Calculated results with some random noise added

Formula, Symmetry, Case, Method, Result
wurtzite AlN, P63mc, Ga on Al's site next to interstitial H, approximate HSE06, "binding energy E_b (neutral pair from neutral constituents, energy cost of separating the pair) 0.48 eV"
beta-Si3N4, -, Mg replacing Si adjacent to P replacing Si, approximate HSE06, transition level (−/3−) above E_v 5.32 eV